Neural-network predictions (not calculations).

We ran ML-r2SCAN meta-GGA on La3In2Ga (P-3m1) and found that its Debye temperature from the mean phonon frequency is 169 K. We ran ML-r2SCAN+rVV10 on cubic zirconium antimonide Zr3Sb4 (I-43d, no. 220) and found that its Debye temperature from the mean phonon frequency is 258 K.